Machine-learning estimates for possibly hypothetical materials (not first-principles results):

We ran ML-r2SCAN+rVV10 with HSE06 band edges on monoclinic Bi$_2$Se$_3$O$_{10}$ (110)/cubic Si (111) and found that its valence band lineup (Bi$_2$Se$_3$O$_{10}$ measured from Si) is -2.89 eV.